At the ML model of a learned potential level, amorphous germanium-sulfur (48 at.% Ge and 52 at.% S) shows a mass density of 3.49 g/cm3.

According to ML-DFT-r2SCAN, GdFeO3-type BiO3Rh has a K0 of 191 GPa.

According to ML-DFT-r2SCAN, the ZrW2/In2AsP (110) metal-semiconductor junction has a γ_int of 0.04 J m-2.

At the ML-DFT-r2SCAN level, the C3Fe5Ga4Ge2V4(1 1 0) surface (Cm) shows a surface energy γ of 1.71 J m-2.

At the ML-r2SCAN+rVV10 with HSE06 band edges level, HfO2 (111) (Fm-3m) on top of BiGaO3 (100) (Pcca), coincidence cell 3 shows a VBO (HfO2 relative to BiGaO3) of -0.42 eV.

According to ML-DFT-r2SCAN, W3Lu on a-ZrO2, interfacial oxygen 2 nm⁻² (remark: a learned potential made the glass; this method failed a lab check) has an effective metal work function of 3.66 eV.

At the ML-r2SCAN+rVV10 with HSE06 band edges level, monolayer PtSe2 on Zn(0001) (remark: this method failed a lab check) shows an electron Schottky barrier of 0.61 eV.

According to ML-r2SCAN+U, CuGaMn2O6 (C2/c) has a modulus of rigidity of 43.4 GPa.

At the ML-r2SCAN+D3 level, amorphous gallium-silicon-selenium-sulfur (9 at.% Ga, 17 at.% Si, 58 at.% Se and 16 at.% S) (remark: a learned potential made the glass) shows an energy of formation of -0.34 eV atom⁻¹.

At the ML-DFT-r2SCAN level, a dilute As dopant in aluminum (Al) shows a solution enthalpy referenced to the pure solute element of 0.78 eV.

According to ML-DFT-r2SCAN, Pb3Ag on a-SiO2 (remark: a learned potential made the glass; this method failed a lab check) has an effective metal work function of 3.88 eV.

According to ML-DFT-r2SCAN, the B_Ta + Ta_B antisite pair in B4TaTm (P6/mmm) (charge: 0) has an energy cost of swapping two nearby atoms of 11.19 eV.

According to ML-r2SCAN+rVV10, Ag2CrTe3 (Cc) has a formation energy per atom of -0.10 eV atom⁻¹.

According to ML-DFT-r2SCAN, a-Sn2InTeSe6 (remark: a learned potential made the glass) has a total dielectric constant (electronic + ionic) of 18.9.

At the ML-DFT-r2SCAN level, Al4FeB2N7 (Cmc21) (remark: without LO-TO splitting) shows a highest optical phonon frequency at Γ of 1036 cm^-1.

According to ML-r2SCAN+U, Fe6O11Sr2 (P21) has a predicted band gap of 2.72 eV.

At the ML-r2SCAN+rVV10 level, Br23InNa3Rb8Y3 (P-1) shows a me* of 1.77 m₀.

At the ML-r2SCAN+rVV10 level, BBr2K5O2 (Pbam) shows a predicted band gap of 1.39 eV.

According to ML-r2SCAN+U, MnV5HgAsO10 (Pna21) has an effective mass (holes) of 9.1 m₀.

At the ML-DFT-r2SCAN level, ordered Sr0.5Ba0.5MgF4 (I-4) shows a predicted band gap of 7.45 eV.

According to ML-r2SCAN+rVV10, Al3Fe2Te5Tm24 (P2/m) has a K0 of 60 GPa.

According to ML-r2SCAN+rVV10, magnesium scandium sulfide (MgSc2S4) (Pnma) (at 300 kelvin) has an isotopically pure lattice thermal conductivity of 4.9 W/m·K.

At the ML-r2SCAN with HSE06 band edges level, Er5Si3 on β-Ga2O3(001) (remark: this method failed a lab check; 4f levels left out) shows an electron Schottky barrier of -0.12 eV.

According to ML-r2SCAN+rVV10, quasi-harmonic to first order, GePbS4 (P21/c) has a mean linear thermal expansion coefficient at 300 K from r2SCAN of 17.8 ppm/K.

At the ML-DFT-r2SCAN level, amorphous germanium-arsenic-sulfur (28 at.% Ge, 27 at.% As and 45 at.% S) (remark: a learned potential made the glass) shows a total dielectric constant (electronic + ionic) of 10.7.

At the ML-r2SCAN+rVV10 level, Tl (0001) bonded to CoSi (001) (remark: this method failed a lab check) shows a work of interfacial separation per unit area of 1.51 J m-2.

According to ML-RPBE, the Bi2Ni(1 0 2) surface (I4/mcm) has a DFT (RPBE) adsorption energy for C* of 3.61 eV.

According to ML-DFT-r2SCAN, Li3SbO3 (P21) has an εs of 7.6.

According to ML-r2SCAN+rVV10 with HSE06 band edges, Fm-3m CaTe(100) on F-43m BeTe(110), fit 2 has a VBO (CaTe relative to BeTe) of 0.24 eV.

According to ML-r2SCAN+rVV10, Ga2Ge2KN2Th2 (R-3m) has a formation energy per atom of -0.96 eV atom⁻¹.

According to ML-r2SCAN+rVV10, amorphous germanium-silicon-antimony-tellurium (24 at.% Ge, 25 at.% Si, 18 at.% Sb and 33 at.% Te) (remark: a learned potential made the glass) has a formation energy E_f of 0.10 eV atom⁻¹.

According to ML-DFT-r2SCAN, CsLaO2 (R-3m) (remark: without LO-TO splitting) has a highest optical phonon frequency at Γ of 414 cm^-1.